Every entry in this file is a machine-learned estimate of what the listed functional would return, not a calculated or measured result. Some random noise has been added.

For a single In atom replacing Ge at the junction of Nb5Si3 and Ge(111) (remark: an idealized interface), ML-r2SCAN gives the segregation energy (energy change on moving the dopant from inside the semiconductor to its most stable interface site) as -1.0 eV.
Evaluating the segregation energy (energy change on moving the dopant from inside the semiconductor to its most stable interface site) for the N-on-Si substitution at an interface site in the amorphous SnO2/Si(001) stack (remark: an idealized interface; a learned potential made the glass) with ML-r2SCAN gives about -1.73 eV.
As for a single O vacancy in the first coordination shell of Fe substituting for Ce in CeO2 (Fm-3m) (remark: all defects neutral), the pair binding energy with ML-HSE06 comes out at about 0.7 eV.
For reference, the ML-r2SCAN+rVV10 work of separation after relaxation for Ga(010) in contact with WSi2(101) (molybdenum disilicide structure) across an interface containing Si at 1/4 monolayer coverage (remark: this method has passed no lab check, and failed one on pairs that react) is about 2.0 J/m2.
Result for an interstitial O atom at the interface between CoSi (FeSi type) and Ge(001) (remark: an idealized interface), ML-r2SCAN level, dopant segregation energy (positive if the dopant prefers the semiconductor interior to every interface site): -1.4 eV.
ML-r2SCAN puts the relaxed separation work for In(101) bonded to NbB(010) (CrB structure) with 1.2e15 atoms/cm² of Mg in between (remark: not checked against measurements) at about 1.2 J/m2.
Density functional theory with ML-r2SCAN+rVV10 puts the relaxed work of adhesion for B-ended aluminium diboride-type HfB2(0001) coated with Al3Sc(111), with H at an areal density of 12.7 nm^-2 at the boundary (remark: this method has passed no lab check, and failed one on pairs that react) at about 1.0 J/m².
Going by ML-r2SCAN, the dopant segregation energy (best interface site relative to the semiconductor interior, negative if the interface is preferred) for Si substituting for Ge at an interface site in the amorphous Lu0.8Nb0.2O1.7/Ge(001) stack (remark: an idealized interface; a learned potential made the glass) should be about -2.3 eV.
